# Properties predicted by machine learning for known or invented materials (not simulated directly)

formula; space group; theory; longitudinal sound speed [km/s]
RbRa₂Si₃O₈(OH); P-1, No. 2; ML-r2SCAN meta-GGA; 4.18
Ca₂CdAs₂; Cmc2₁, No. 36; ML-r2SCAN meta-GGA; 4.44